Estimated by a model fitted to DFT

Compound & Method & Remark & Work of separation W$_{sep}$ [J/m²] \\
\hline
RuO$_{2}$(101)/V(110) interface & ML-predicted r²SCAN+rVV10 & this method has passed no lab check, and failed one on pairs that react & 5.8 \\